Machine-learning estimates, not calculations

compound  method  remark  work of separation [J m-2]
ZrS(001) (P4/nmm)/CuScO2(11-22) (P63/mmc) interface  surrogate r2SCAN+rVV10  this method failed a lab check: work of separation  0.97
TaRu(101) (P4/mmm)/NaMgAs(001) (P4/nmm) interface  surrogate r2SCAN+rVV10  this method failed a lab check: work of separation  0.88
TaN(10-10) (P-6m2)/LaGa2(0001) (P6/mmm) interface  surrogate r2SCAN+rVV10  -  2.79
LaCuO2(11-20) (R-3m)/Ge(110) (Fd-3m) interface  surrogate r2SCAN+rVV10  -  0.89
Sn(100) (I41/amd)/Bi2Te2Se(0001) (R-3m) interface  surrogate r2SCAN+rVV10  this method failed a lab check: work of separation  0.36
TiAl(101) (P4/mmm)/CoSn(10-10) (P6/mmm) interface  surrogate r2SCAN+rVV10  -  3.1
YPd3(110) (Pm-3m)/ThNi2(10-10) (P6/mmm) interface  surrogate r2SCAN+rVV10  -  4.08
Fm-3m Ba2MgWO6(100) on R-3c Al2O3(0001)  surrogate r2SCAN+rVV10  -  2.23
P4/mmm Ba2Nb5O9(001) on Pnma PrScO3(101)  surrogate r2SCAN+rVV10  this method failed a lab check: work of separation  1.95
Cr2AlC(0001) (P63/mmc)/TiSi2(010) (Fddd) interface  surrogate r2SCAN+rVV10  -  4.75
Pt(100) (Fm-3m)/Ba3MgNb2O9(01-11) (P-3m1) interface  surrogate r2SCAN+rVV10  this method failed a lab check: work of separation  1.99
Al(111) on a rock salt-structured ZrC(110) substrate  surrogate r2SCAN+rVV10  this method has passed no lab check, and failed one on pairs that react  3.78
Cs(100) (Im-3m)/CuSe2(010) (Pnnm) interface  surrogate r2SCAN+rVV10  -  1.12
NbP(001) (I41md)/TiW(100) (Fd-3m) [bcc (100)] interface  surrogate r2SCAN+rVV10  -  4.34
SrTl(110) (Pm-3m)/Pb2ZrTiO6(100) (I4mm) [perovskite (110)] interface  surrogate r2SCAN+rVV10  this method failed a lab check: work of separation  1.94
Hf(0001) (P63/mmc)/ZnIn2Se4(100) (I-4) interface  surrogate r2SCAN+rVV10  this method failed a lab check: work of separation  2.15